Machine-learning estimates for possibly hypothetical materials (not first-principles results).

Calculations on KAl₂GeAs (space group No. 62) with ML-GW (G₀W₀@r2SCAN) yield an estimated energy band gap of 1.05 eV.

Calculations on Gd₃AsO₇ (space group No. 62) with ML-HSE06 yield an estimated energy band gap of 4.53 eV.

With ML-HSE06, we obtain for Ca2Ru2PtSi (space group P4mm) an estimated energy band gap of 0.00 eV.

Calculations on neodymium platinum hafnium oxide (Nd₂PtHfO₆) (space group No. 166) with ML-HSE06 (remark: 4f levels left out) yield an estimated energy band gap of 2.96 eV.

With ML-G0W0 with spin-orbit coupling, we obtain for Ni₅OF₈ (space group No. 2) an estimated energy band gap of 5.21 eV.

With ML-HSE06, we obtain for PdBe16Sn8Ge7As32 (space group P2) an estimated energy band gap of 0.22 eV.

Calculations on cesium zinc aluminum telluride (CsZnAlTe₂) (space group No. 67) with ML-DD-RSH-CAM with spin-orbit coupling yield an estimated energy band gap of 1.56 eV.

Calculations on (NH₄)₂Rb₃Al₄TaF₂₂ (space group No. 1) with ML-HSE06 yield an estimated energy band gap of 7.10 eV.

With ML-DD-RSH-CAM with spin-orbit coupling, we obtain for Zn₂₃HgSi₈O₄₀ (space group No. 3) an estimated energy band gap of 5.23 eV.

Calculations on magnesium indium selenide (Mg₂In₂Se₅) (space group No. 164) with ML-HSE06 yield an estimated energy band gap of 1.43 eV.

Calculations on LaAcO₂Te (space group No. 14) with ML-HSE06 yield an estimated energy band gap of 3.01 eV.

With ML-HSE06, we obtain for rubidium uranium neptunium selenide (Rb₂UNp₂Se₆) (space group No. 12) an estimated energy band gap of 1.74 eV.

With ML-HSE06, we obtain for cesium silver copper fluoride (CsAgCuF₅) (space group No. 15) an estimated energy band gap of 1.70 eV.

Calculations on B₂₁H₁₄N₂O₃ (space group No. 4) with ML-HSE06 yield an estimated energy band gap of 3.72 eV.

Calculations on silver dithionate (AgSO₃) (space group No. 150) with ML-HSE06 yield an estimated energy band gap of 4.48 eV.

With ML-HSE06, we obtain for Ba₃HfScPaSe₂S₇ (space group No. 123) an estimated energy band gap of 1.47 eV.